Learned estimates of DFT results.

[ML-r²SCAN+rVV10] CsPbBr2Cl [P4/mbm, #127], (310)-oriented surface: specific surface energy = 0.2 J m-2
[ML-r²SCAN+rVV10] Dy2HfS5 [Pnma, #62], (011)-oriented surface: specific surface energy = 0.9 J m-2
[ML-r2SCAN] Mg4TeRu2W4Se11 [P1], (001) surface: specific surface energy = 0.6 J m-2
[ML-r2SCAN] HoCa2Co9 [R-3m, #166], (01-18)-oriented surface: specific surface energy = 1.5 J m-2
[ML-r2SCAN] Nb6PtRh [Pm-3, #200], (201)-oriented surface: specific surface energy = 2.7 J m-2
[ML-r2SCAN] Sn3SbAs [C2/m], (11-1) surface: specific surface energy = 0.4 J m-2
[ML-r2SCAN] Zn8Al15BO32 [R-3m, #166], (10-11)-oriented surface: specific surface energy = 1.9 J m-2
[ML-r²SCAN+rVV10] Al9Ag5Sb8Te2Se6 [Ima2, #46], (010)-oriented surface: specific surface energy = 0.6 J m-2